ML-DFT (r2SCAN) predicts that PdAc2RaO5 (space group P4/mbm) (remark: without LO-TO splitting) has a top zone-centre optical mode of 654 cm-1. ML-DFT (r2SCAN) predicts that UK2O4 (space group Pbam) (remark: without LO-TO splitting) has a top zone-centre optical mode of 713 cm-1. ML-r²SCAN+U gives MnV6O16 (space group Pbcn) (remark: without LO-TO splitting) a top zone-centre optical mode of 1036 cm-1. ML-r²SCAN+rVV10 gives Cu3SnS8 (space group R-3) (remark: without LO-TO splitting) a top zone-centre optical mode of 451 cm-1. ML-hybrid DFT (HSE06) predicts that Ti3CdO7 (space group P21/m) (remark: without LO-TO splitting) has a top zone-centre optical mode of 897 cm-1. ML-DFT (r2SCAN) gives Ni2AgS3 (space group P-3m1) (remark: without LO-TO splitting) a top zone-centre optical mode of 378 cm-1. ML-DFT (r2SCAN) gives Ca3Si2O6(OH)2·2H2O (space group Cc) (remark: without LO-TO splitting) a top zone-centre optical mode of 3567 cm-1. ML-r²SCAN+rVV10 predicts that Hg2CdMg12Te15 (space group I-4m2) (remark: without LO-TO splitting) has a top zone-centre optical mode of 302 cm-1.